A fitted model's guesses for materials that may not exist:

NaLiEuF4 (space group P31m), T = 300 K by ML-DFT-r2SCAN -> lattice thermal conductivity κl in the absence of isotopic disorder 1.98 W/(m·K)
amorphous N58Hf33Lu9 oxide by ML-r2SCAN+rVV10 (remark: a learned potential made the glass) -> Young's modulus of elasticity 65 GPa